To the reader: each result here is what a machine-learned model estimates the named functional would give, not a calculation or measurement. Some random noise has been added.

[ML-predicted HSE06] The incremental binding energy (separate cluster and interstitial minus the combined complex, all neutral) for the SnV cluster in Ge after capturing an interstitial copper atom is 2.87 eV.
[ML-predicted HSE06] The E_bind (> 0 is attractive) for neutral defects for an interstitial Hf atom paired with a substitutional F atom (Hf(i)–F(Si)) in Si-I is 3.0 eV.
We consider an As–Na defect pair (As_Si–Na_Ge) in zinc blende SiGe (an ordered alloy), for which the ML-predicted HSE06 pair binding energy (neutral pair from neutral constituents, positive if bound) is 2.06 eV.
In this work, the incremental interstitial binding energy for manganese at an interstitial site trapped by the vacancy-centred In3V cluster in diamond cubic elemental silicon (remark: all defects neutral) at the ML-predicted HSE06 level is 1.7 eV.
Modelling diamond cubic Si containing a single cobalt interstitial attached to a vacancy with four N on neighbouring lattice sites (remark: all defects neutral) with ML-predicted HSE06, one finds that the binding energy of the added interstitial is 0.4 eV.
When a vacant site bordered by one Si and three Bi in substitutional positions in Ge is treated with ML-predicted HSE06, the total binding energy (neutral cluster relative to all its separate neutral parts, positive if bound) is about 4.7 eV.
We consider a single chlorine interstitial added to the dopant-decorated vacancy Al3V in diamond-cubic germanium (#227), for which the ML-predicted HSE06 trapping energy (energy released when the neutral cluster binds one more neutral interstitial) is 4.69 eV.
In the case of a Cd_Ge-Na_Si pair in zinc-blende Si0.5Ge0.5 (ordered alloy), the Eb for neutral defects (positive if bound) from ML-predicted HSE06 is 1.4 eV.
ML-predicted HSE06 complex binding energy (positive means attraction) for neutral defects for the complex formed by Ga substituting for Ge and Mn at an interstitial site in zinc-blende SiGe (F-43m, no. 216, an ordered alloy): 1.1 eV.
For the (O_i–S_Ge) defect complex in zinc-blende Si0.5Ge0.5 (an ordered alloy), the binding energy E_b (neutral pair from neutral constituents, positive if bound) expected from ML-predicted HSE06 is about 1.4 eV.
Modelling a complex of a vanadium dopant on a Ge site and Ag in an interstitial position in zinc-blende SiGe (an ordered alloy) with ML-predicted HSE06, one finds that the E_bind (positive if bound) for neutral pair from neutral constituents is 1.76 eV.
For reference, the ML-predicted HSE06 interstitial binding energy (relative to the existing neutral cluster and a distant neutral interstitial, positive if bound) for palladium at an interstitial site trapped by a vacant site bordered by four Sb in substitutional positions in Ge is 1.68 eV.
Turning to Re at the Ge position complexed with Zr at the Ge position in zincblende Si₀.₅Ge₀.₅ (F4̄3m, cubic, ordered alloy structure), the ML-predicted HSE06 pairing energy (neutral defects, > 0 is attractive) amounts to 0.6 eV.
